Machine-learning estimates, not calculations

According to ML-predicted r2SCAN+rVV10, La2Zr2O7(110) (Fd-3m)/YF3(101) (Pnma) has a work of separation W_sep of 0.69 J/m2.

According to ML-predicted r2SCAN+rVV10, P-62m CaAgP(10-10) on P63/mmc SrCuAs(11-20) has a work of separation W_sep of 1.89 J/m2.

At the ML-predicted r2SCAN+rVV10 level, Hf(0001) in contact with SrO-terminated SrTiO3(001) (cubic perovskite structure) (remark: this method failed a lab check: a work of adhesion's change between two substrates) shows a work of separation W_sep of 1.53 J/m2.

According to ML-predicted r2SCAN+rVV10, TiTe2(0001) (P-3m1)/Ca3SiO(100) (Pnma) (remark: this method failed a lab check: work of separation) has a work of separation W_sep of 1.09 J/m2.

According to ML-predicted r2SCAN+rVV10, ZrIr3(110) (Pm-3m)/V2MoO8(010) (Cmm2) (remark: this method failed a lab check: work of separation) has a work of separation W_sep of 2.85 J/m2.

At the ML-predicted r2SCAN+rVV10 level, LuS(100) (Fm-3m)/TiRe(100) (Pm-3m) shows a work of separation W_sep of 2.86 J/m2.

At the ML-predicted r2SCAN+rVV10 level, LiTl(110) (Pm-3m)/NiAs(10-10) (P63/mmc) shows a work of separation W_sep of 1.59 J/m2.

According to ML-predicted r2SCAN+rVV10, ZrW2(110) (Fd-3m)/CaSnO3(100) (Pnma) (remark: this method failed a lab check: work of separation) has a work of separation W_sep of 3.68 J/m2.

According to ML-predicted r2SCAN+rVV10, Pm-3m VIr3(110) on Fd-3m LiGa(110) has a work of separation W_sep of 3.81 J/m2.

According to ML-predicted r2SCAN+rVV10, I4/mcm Zr2Ni(101) on P63/mmc WSe2(0001) (remark: this method failed a lab check: work of separation) has a work of separation W_sep of 1.14 J/m2.

According to ML-predicted r2SCAN+rVV10, BiTi8O7(010) (Cmmm)/RuAl2(111) (Fddd) (remark: this method failed a lab check: work of separation) has a work of separation W_sep of 1.55 J/m2.

According to ML-predicted r2SCAN+rVV10, P63/mmc Cd(10-11) on R-3c Zr3O(10-11) has a work of separation W_sep of 2.46 J/m2.